ML estimates for known or invented materials (not first-principles results).

We ran ML-r2SCAN+U on InCo4B7Pb8O24 in P-1 and found that its conduction-band effective mass is 1.18 m₀. We ran an ML model of a dielectric-dependent hybrid + spin-orbit coupling on SrₓPb₁₋ₓTiO₃ (x = 0.5)/BaₓSr₁₋ₓZrO₃ (x = 0.5), strained to Ba₀.₅Sr₀.₅Zr₀.₇₅Sn₀.₂₅O₃ (001) (remark: this method failed a lab check) and found that its valence band offset ΔEv (positive if lower in Ba₀.₅Sr₀.₅ZrO₃) is 1.26 eV. When amorphous Hf81Si19 oxynitride with 50% N is calculated with ML-r2SCAN+rVV10 (remark: a learned potential made the glass), the formation energy E_f is -2.55 eV/atom. When the (001) surface of Mg2Ni5Rh in Amm2 is calculated with ML-r²SCAN, the surface formation energy is 1.80 J/m^2. When Ba on K's site in KGaTiO4 in P1 is calculated with ML-HSE06 (remark: further charges may be stable), the E(0/-) - E_VBM is 5.39 eV. When amorphous Sn9Te79Se12 is calculated with ML-r2SCAN with HSE06's shift (remark: a learned potential made the glass; this method failed a lab check), the predicted optical gap E_opt from Tauc extrapolation is 0.40 eV. We ran ML-r2SCAN with HSE06 band edges on the ZrMo₂/Si(001) metal-semiconductor junction (remark: this method failed a lab check) and found that its electron barrier height is 0.29 eV. When In₃SiBi₄ in #12 is calculated with ML-r2SCAN+rVV10, the ħω_p is 5.82 eV. We ran ML-r2SCAN+rVV10 on BaSnGeW₂S₂O₁₆ in #6 and found that its conduction-band effective mass is 4.4 m₀. When amorphous W-doped Al₂O₃ (17 cation % W) is calculated with ML-r2SCAN+rVV10 (remark: a learned potential made the glass), the formation energy E_f is -2.97 eV/atom. When a-Ta₁₇.₁W₁₂.₄O₅₂.₂N₁₈.₃ is calculated with ML-r2SCAN+rVV10 (remark: a learned potential made the glass), the formation energy E_f is -2.23 eV/atom. When Sm₂ZnCu₄GeTe₆S₂ in #9 is calculated with ML-HSE06, the high-frequency dielectric constant is 9.9. When the (001) surface of MgPd in #123 is calculated with ML-r²SCAN, the surface formation energy is 1.47 J/m^2. When S in the Pd matrix (T = 800 K) is calculated with ML-r²SCAN, the free energy of solute segregation to grain boundaries is -1.04 eV. We ran ML-GGA-PBEsol on the (130) surface of V₃SbTe₂ in #63 and found that its surface formation energy is 0.78 J/m^2. When Sr₂Ge₃O₈ in #12 is calculated with ML-r²SCAN, the direction-averaged phonon thermal conductivity of the isotopically pure crystal at 300 K from the Boltzmann transport equation with r2SCAN is 5.2 W/(m K). When Cs₃Ti₄ in #227 is calculated with ML-r²SCAN, the bulk resistivity at room temperature is 106 uOhm cm. We ran ML-r²SCAN on CsS₂O₄ in #14 and found that its mh* is 13.3 m₀. We ran ML-r²SCAN on LaFeSi₂ in #63 (remark: without LO-TO splitting) and found that its highest-frequency Γ mode without LO–TO splitting is 377 cm⁻¹. When Ag(001) on SrF2(110) (fluorite structure) is calculated with ML-r2SCAN+rVV10 with HSE06 band edges, the electron barrier height is 4.03 eV. We ran ML-r²SCAN on crystalline WAlC₂/HfSiO₄, with 2 O/nm² at the interface (remark: a learned potential made the glass; this method failed a lab check) and found that its eWF is 4.23 eV. When amorphous germanium-tellurium-sulfur (59 at.% Ge, 24 at.% Te and 17 at.% S) is calculated with ML-r2SCAN+rVV10 (remark: a learned potential made the glass), the Young modulus is 40.7 GPa. When YVIn₂O₇ in #2 is calculated with ML-r²SCAN, the bulk elastic modulus is 133 GPa. We ran an ML model of a learned potential on a-(Si₀.₆₈Ti₀.₃₂)O₂ and found that its density is 2.57 g/cc. When La3MoS6 in Imm2 (at 300 K) is calculated with ML-r2SCAN+rVV10, the κ_lat without phonon-isotope scattering is 2.52 W/(m K). When Y3Pu3P2S5 in I-43d is calculated with ML-r²SCAN, the predicted band-gap energy is 0.00 eV. We ran an ML model of the study of a defect (r2SCAN, against HSE06's band edges) on a Naᵢ center in wurtz-stannite Cu₂CdSiS₄ (remark: further charges may be stable) and found that its mid-gap defect formation energy in the most favourable chemical-potential limit is 1.90 eV. When a Cl_S center in SnS₂ in #166 is calculated with ML-HSE06 (remark: further charges may be stable), the E(+/0) - E_VBM is 2.15 eV. We ran ML-r²SCAN on a-P-Si-Y-O (cation ratio P:Si:Y = 44:31:25) (remark: a learned potential made the glass) and found that its static dielectric constant is 6.55. We ran ML-r2SCAN+rVV10 on RbSrNpS4 in I4mm and found that its conduction-band effective mass is 4.4 m₀. When Sr₇W₁₆AsO₄₈ in #1 is calculated with ML-r2SCAN+U, the E_form is -2.40 eV/atom. We ran ML-r2SCAN+rVV10 on Sr₈Sc₄Cr₄GaGe₃ in #51 and found that its ħω_p is 1.39 eV.